Rough figures, taken from calculations and perturbed at random

At the approximate HSE06 level, the complex formed by a C interstitial and a H interstitial in Si shows an Eb (energy cost of separating the pair) for Cᵢ (q = 0) + Hᵢ (q = +1) -> (Cᵢ-Hᵢ) (q = +1) of 2.31 eV.